AlPt (No. 63), Pt–Al antisite pair, charge: 0 / ML-r²SCAN / energy to exchange two nearby atoms 3.2 eV
Ti (No. 194), isolated Hf impurity / ML-r²SCAN / heat of solution from its element 0.2 eV
MgSe4Zn3 (No. 215), Al at the Zn position / ML-HSE (remark: further charges may be stable) / transition level above valence band (+1/0) 2.6 eV
a-Ta0.7Ge0.3O2.35 / ML-r²SCAN (remark: a learned potential made the glass) / static dielectric constant 14
Os(0001) on Mo-ended Mo3Si(001) (A15 structure) / ML-r2SCAN+rVV10 (remark: this method failed a lab check) / work of separation 4.6 J/m²
La3Ni2IrO9 (C2/c) / ML-r2SCAN+U+rVV10 / predicted band gap 0.3 eV
TaSi/a-ZrO2 / ML-r²SCAN (remark: a learned potential made the glass; this method failed a lab check) / effective work function 4.1 eV
BaSrSiO4 (P212121) / ML-r²SCAN / electronic permittivity by r2SCAN 3.2
tetragonal PbClF(001) on a hexagonal ZnO(11-20) substrate / ML-r2SCAN+rVV10 with HSE06 band edges / valence offset (film less substrate) -0.6 eV
a-Si0.71La0.29OxNy (N/(N+O) = 0.13) / ML-r²SCAN (remark: a learned potential made the glass) / predicted gap with tail states 3.7 eV
OsZn/a-Al2O3 / ML-r²SCAN (remark: a learned potential made the glass; this method failed a lab check) / effective work function 3.9 eV
AsB3O6 (No. 5), (20-1) facet / ML-r²SCAN / ionization potential 8.0 eV